Predictions of a model fitted to DFT for real and hypothetical materials.

* monoclinic NaAs$_4$N$_7$ [C2/c]: ML-r²SCAN hole eff. mass 2.02 m₀
* orthorhombic Ge$_3$Si$_4$P$_2$S$_3$ [C222]: ML-r2SCAN+rVV10 hole eff. mass 0.52 m₀
* monoclinic SnSe$_2$S$_6$ [C2/m]: ML-r2SCAN+rVV10 hole eff. mass 0.91 m₀
* BiGaCsF6 [P312]: ML-r²SCAN hole eff. mass 14.4 m₀
* triclinic Zn$_2$B$_5$O$_9$(OH)·H$_2$O [P1]: ML-r²SCAN hole eff. mass 7.0 m₀
* tetragonal BaSn$_2$P$_2$ [P4$_2$mc]: ML-r2SCAN+rVV10 hole eff. mass 0.39 m₀
* tetragonal KMnP [P4/nmm]: ML-r2SCAN+rVV10 hole eff. mass 0.94 m₀
* trigonal NaMgHfF$_6$ [P3]: ML-r²SCAN hole eff. mass 13.6 m₀